interface of MgS1−xSex (x = 0.6875) with InxGa1−xAs (x = 0.875), pseudomorphic on InP(001); ML-HSE06 + spin-orbit coupling (remark: this method failed a lab check); conduction band offset of In0.875Ga0.125As with respect to MgS0.3125Se0.6875: -1.23 eV
interface of In0.0625Ga0.9375As0.75Sb0.25 with AlAs1−xSbx (x = 0.875), pseudomorphic on InP(001); ML-HSE06 + spin-orbit coupling (remark: this method failed a lab check); conduction band offset of AlAs0.125Sb0.875 with respect to In0.0625Ga0.9375As0.75Sb0.25: 0.60 eV
interface of InxGa1−xSb (x = 0.1875) with In0.375Al0.625P0.9375Sb0.0625, pseudomorphic on GaAs(001); ML-HSE06 + spin-orbit coupling (remark: this method failed a lab check); conduction band offset of In0.375Al0.625P0.9375Sb0.0625 with respect to In0.1875Ga0.8125Sb: 0.04 eV
interface of MgSe1−xTex (x = 0.25) with Hg0.375Mg0.625Se0.8125Te0.1875, pseudomorphic on InAs(110); ML-HSE06 + spin-orbit coupling (remark: this method failed a lab check); conduction band offset of Hg0.375Mg0.625Se0.8125Te0.1875 with respect to MgSe0.75Te0.25: -1.01 eV
interface of InxAl1−xAs (x = 0.4375) with InxGa1−xP (x = 0.9375), pseudomorphic on In0.25Al0.75As(001); ML-HSE06 + spin-orbit coupling (remark: this method failed a lab check); conduction band offset of In0.9375Ga0.0625P with respect to In0.4375Al0.5625As: -0.36 eV
interface of HgxCd1−xTe (x = 0.3125) with Hg0.375Cd0.625S0.3125Te0.6875, pseudomorphic on CdTe(110); ML-HSE06 + spin-orbit coupling (remark: this method failed a lab check); conduction band offset of Hg0.375Cd0.625S0.3125Te0.6875 with respect to Hg0.3125Cd0.6875Te: -0.43 eV
interface of ZnxMg1−xS (x = 0.625) with In0.0625Al0.9375As0.875P0.125, pseudomorphic on In0.4375Al0.5625As0.75P0.25(110); ML-HSE06 + spin-orbit coupling (remark: this method failed a lab check); conduction band offset of In0.0625Al0.9375As0.875P0.125 with respect to Zn0.625Mg0.375S: 0.27 eV
interface of InAs with InAs1−xSbx (x = 0.5), pseudomorphic on GaP0.0625Sb0.9375(001); ML-HSE06 + spin-orbit coupling (remark: this method failed a lab check); conduction band offset of InAs0.5Sb0.5 with respect to InAs: 0.30 eV
interface of Hg0.4375Cd0.25Mg0.3125Te with CdxMg1−xTe (x = 0.6875), pseudomorphic on CdTe(001); ML-HSE06 + spin-orbit coupling (remark: this method failed a lab check); conduction band offset of Cd0.6875Mg0.3125Te with respect to Hg0.4375Cd0.25Mg0.3125Te: 0.57 eV
interface of GaAs1−xSbx (x = 0.75) with InxAl1−xAs (x = 0.5625), pseudomorphic on In0.75Al0.25As(001); ML-HSE06 + spin-orbit coupling (remark: this method failed a lab check); conduction band offset of In0.5625Al0.4375As with respect to GaAs0.25Sb0.75: -0.15 eV
interface of CdS0.6875Se0.0625Te0.25 with In0.8125Ga0.1875P0.5Sb0.5, pseudomorphic on InP(001); ML-HSE06 + spin-orbit coupling (remark: this method failed a lab check); conduction band offset of In0.8125Ga0.1875P0.5Sb0.5 with respect to CdS0.6875Se0.0625Te0.25: 0.28 eV
interface of InxGa1−xAs (x = 0.9375) with AlxGa1−xSb (x = 0.5), pseudomorphic on GaAs0.0625Sb0.9375(001); ML-HSE06 + spin-orbit coupling (remark: this method failed a lab check); conduction band offset of Al0.5Ga0.5Sb with respect to In0.9375Ga0.0625As: 1.31 eV
interface of ZnxCd1−xSe (x = 0.5625) with In0.5Al0.5As0.5625P0.4375, pseudomorphic on GaAs(001); ML-HSE06 + spin-orbit coupling (remark: this method failed a lab check); conduction band offset of In0.5Al0.5As0.5625P0.4375 with respect to Zn0.5625Cd0.4375Se: 0.58 eV
interface of MgS0.8125Se0.0625Te0.125 with GaAs, pseudomorphic on GaAs(110); ML-HSE06 + spin-orbit coupling (remark: this method failed a lab check); conduction band offset of GaAs with respect to MgS0.8125Se0.0625Te0.125: -0.48 eV
interface of Hg0.3125Mg0.6875Se0.125Te0.875 with CdTe, pseudomorphic on CdSe0.3125Te0.6875(001); ML-HSE06 + spin-orbit coupling (remark: this method failed a lab check); conduction band offset of CdTe with respect to Hg0.3125Mg0.6875Se0.125Te0.875: -0.01 eV
interface of InxGa1−xP (x = 0.6875) with In0.125Al0.5625Ga0.3125P, pseudomorphic on GaP(110); ML-HSE06 + spin-orbit coupling (remark: this method failed a lab check); conduction band offset of In0.125Al0.5625Ga0.3125P with respect to In0.6875Ga0.3125P: 0.15 eV